Values estimated by a neural network (not first-principles results):

ML-r2SCAN+rVV10 with HSE06 band edges gives Cmc21 Si2N2O(110) on P42/mbc PdSe(100) a valence offset (film less substrate) of -1.17 eV.
ML-r2SCAN with HSE06's shift gives glassy InSeS (atomic ratio In:Se:S = 24:65:11) (remark: a learned potential made the glass; this method failed a lab check) an estimated Tauc gap of 1.35 eV.
ML-DFT (r2SCAN) predicts that the (112) facet of orthorhombic Ti₃PtC (Cmcm) has a surface energy of 2.29 J/m².
ML-DFT (r2SCAN) gives hexagonal HoAuAg (P6̄2m) a resistivity at 300 K of 32.6 μΩ cm.
ML-r2SCAN with HSE06 band edges predicts that the S_O defect in orthorhombic BaTe₂O₆ (Cmcm) (remark: further charges may be stable) has a transition level above valence band (+1/0) of 1.50 eV.
ML-r2SCAN with HSE06's shift gives amorphous Si82Ni18 oxynitride with 60% N (remark: a learned potential made the glass; this method failed a lab check) an estimated Tauc gap of 3.94 eV.
ML-r2SCAN and r2SCAN+rVV10 gives cubic InAsSeS₂ (P4₃32) a static permittivity of 14.0.
an ML model of a learned potential gives glassy GeSiAsS (atomic ratio Ge:Si:As:S = 18:21:43:18) a density of 3.75 g/cm³.
ML-r2SCANh gives Sr5V2O10 (C2/c) an electronic permittivity of 3.39.
ML-DFT (r2SCAN) predicts that the (111) surface of IrCu3 (P42/mnm) has a work function of 4.91 eV.
ML-DFT (r2SCAN) predicts that the (010) facet of orthorhombic ordered Ba₀.₅Ca₀.₅Mn (Cmcm) has a work function of 2.35 eV.
ML-r2SCAN+rVV10 predicts that Ba2InSn7 (P-4m2) has a shear modulus of 8.9 GPa.